Machine-learning estimates, not calculations

We ran ML-predicted r2SCAN+rVV10 on Al3Sc(111)/KTaO3(110) (cubic perovskite type) (remark: this method failed a lab check: a work of adhesion's change between two substrates) and found that its ideal work of separation (W_sep) is 1.18 J/m².

When Cmcm HfGe2(010) on Pa-3 PtP2(100) is calculated with ML-predicted r2SCAN+rVV10 (remark: this method failed a lab check: work of separation), the separation work is 2.77 J/m².